compound	symmetry	method	predicted band gap [eV]
Rb5NaP2Se	P4/mmm	ML-HSE06	0.72
V11Mo	Immm	ML-HSE06	0.00
Ti2Ni4Sn8Te3Se	P-3m1	ML-HSE06	0.00
Mg2Cr2S5	C2/m	ML-G0W0 with spin-orbit coupling	2.14